Estimates, from a fitted model

# ML-estimated volume per atom [Å³]; ML-estimated Debye temperature [K]; ML-estimated melting point [K]; ML-estimated bulk modulus [GPa]; ML-estimated heat of formation [eV/atom]
AuInAl = 20.5 239 1100 98 -0.32
LiAl0.06Ga0.94Te2 = 29.1 193 960 31.1 -0.72
Na2CuO2 = 12.76 408 1200 64 -1.4
SiAg3 (space group Cmcm) = 16.33 249 1000 106 0.05
GaZnPTe = 23.9 301 1400 68 -0.52
Cs2Si3NiTe8 = 34.9 134 890 15.9 -0.51
Mo2ZrS4 = 18.05 357 1700 102 -1.1
Pd0.99Pt0.01Sb = 20.1 220 1100 102 -0.52
SrYbGe2Al2O2N5 = 12.86 501 2000 130 -1.6
Zn2La3Na2B3S12 = 21.1 286 1300 44.8 -1.4
Cs3SiTe3NAg2 = 34.2 120 900 18.3 -0.64
Bi2NaP2H5O11 = 11.46 329 870 47.3 -1.7
K3GeH3S3O2 = 19.36 247 700 19.7 -1.2
Yb6SrSi7O24 = 12.53 478 2100 139 -3.5
MoSrCO5 = 12.91 389 1400 75 -2.3
PrAs3H5NO10 = 11.88 311 760 39.9 -1.5
Tb8CrClS13 = 21.3 286 1800 78 -2.1
Si7Fe6 = 11.51 684 1600 176 -0.37
Y0.03Pr0.97 = 34.5 153 1200 29.8 -0.07
HfO3Rb2 = 19.17 259 1600 57 -2.8
V1.07Nb0.93SC = 12.54 516 2200 198 -0.9
KSrNaSi4O11 = 14.16 475 1400 60 -3.1
ZnH8Si3N2O6 (space group Pna21) = 10.28 402 690 29.3 -1.5
Ca4Sc2Si2PtC2 = 20.6 387 1700 77 -0.67
ZnInF5 = 13.14 336 1100 57 -2.7
ReCd3H7 = 11.39 244 650 38.8 0.07
GdRbSe4 = 28.9 195 1200 34.2 -1.3
ZnK2P2H6O8 = 11.96 328 710 27.8 -1.7
Co3ZnO = 10.87 381 1400 179 -0.55
CeSb2Pd6Pt2Au2 = 17.21 210 1400 145 -0.49
Cu5Ti6NaSe27 = 22.3 218 970 38.9 -0.70
Ni5Si2Pt3 (space group Cmcm) = 12.28 303 1400 225 -0.45